Machine-learning estimates, not calculations

According to ML-predicted HSE06, Sr on Si's site next to interstitial Co in 4H-SiC (P63mc) has a pairing energy for Fermi energy at the valence band edge (positive if bound) of 0.49 eV.

At the surrogate r²SCAN level, $\mathrm{V_{Hf}}$-mediated $\mathrm{In_{Hf}}$ diffusion in monoclinic hafnium dioxide (-5 charge state) shows a migration barrier of 2.27 eV.